Machine-learning estimates, not calculations

At the ML-r2SCAN+rVV10 level, Zr₅Te₄(110) on top of V(100) shows a separation work of 2.18 J/m^2.

At the ML-r2SCAN+rVV10 level, Bi(011̄2) on top of HgPo(110) shows a separation work of 0.78 J/m^2.

At the ML-r2SCAN+rVV10 level, LaMg(110) on top of LaRu₂(110) shows a separation work of 3.06 J/m^2.

At the ML-r2SCAN+rVV10 level, tetragonal MoO₂(100) on top of TeO₃(011̄2) (remark: this method failed a lab check: work of separation) shows a separation work of 2.87 J/m^2.

At the ML-r2SCAN+rVV10 level, Fm-3m Co(110) on P6/mmm ScB2(10-11) shows a separation work of 3.31 J/m^2.

According to ML-r2SCAN+rVV10, Cu₂SnTe₃(101) on top of TlBiS₂(0001) (remark: this method failed a lab check: work of separation) has a separation work of 0.33 J/m^2.

According to ML-r2SCAN+rVV10, Pm-3m LaPd3(110) on Cmcm TaB(001) has a separation work of 4.08 J/m^2.

At the ML-r2SCAN+rVV10 level, Fm-3m YB12(111) on Pnma BaI2(001) (remark: this method failed a lab check: work of separation) shows a separation work of 0.43 J/m^2.

According to ML-r2SCAN+rVV10, TaGe₂(101̄0) on top of ThN(100) has a separation work of 2.37 J/m^2.

According to ML-r2SCAN+rVV10, CdSnAs₂(110) on top of CdZnTe₂(112) [zincblende (110)] has a separation work of 1.04 J/m^2.

According to ML-r2SCAN+rVV10, Cmcm SrSn(010) on Pm-3m TmTl(100) has a separation work of 1.32 J/m^2.

According to ML-r2SCAN+rVV10, the interface between Pt(001) and TiO₂(101) (anatase structure) (remark: this method failed a lab check: a work of adhesion's change between two substrates) has an ideal work of separation (W_sep) of 0.92 J/m^2.

According to ML-r2SCAN+rVV10, F-43m CdSe(110) on I4/mcm KN3(100) has a separation work of 0.38 J/m^2.

At the ML-r2SCAN+rVV10 level, BaSnO₃(100) on top of RuTe₂(100) shows a separation work of 0.51 J/m^2.

At the ML-r2SCAN+rVV10 level, HfSi(210) on top of monoclinic BiVO₄(010) (remark: this method failed a lab check: work of separation) shows a separation work of 1.73 J/m^2.

According to ML-r2SCAN+rVV10, Sc(0001) on NaTaO3(120) (orthorhombic perovskite structure) (remark: this method failed a lab check: a work of adhesion's change between two substrates) has an ideal work of separation (W_sep) of 2.42 J/m^2.